Predictions of a model fitted to DFT for possibly hypothetical materials

β-Al1.25In0.25Ga0.5O3/β-Al0.75In0.5Ga0.75O3 on β-Al0.5Ga1.5O3(010) / an ML model of a dielectric-dependent hybrid+SOC (remark: this method failed a lab check) / conduction band offset of the second layer with respect to the first layer: -0.85 eV
junction between PbTiO3 and SrZr0.5Sn0.5O3, (001) orientation, at the in-plane lattice constant of LSAT / an ML model of a dielectric-dependent hybrid+SOC (remark: this method failed a lab check) / conduction band offset of the second layer with respect to the first layer: 2.78 eV
LaInO3/Ba0.5Pb0.5Zr0.5Ge0.5O3 on LaScO3(001) / an ML model of a dielectric-dependent hybrid+SOC (remark: this method failed a lab check) / conduction band offset of the second layer with respect to the first layer: -0.25 eV
junction between PbZr0.5Ti0.5O3 and PbHf0.75Ti0.25O3, (001) orientation, at the in-plane lattice constant of SrTiO3 / an ML model of a dielectric-dependent hybrid+SOC (remark: this method failed a lab check) / conduction band offset of the second layer with respect to the first layer: -0.06 eV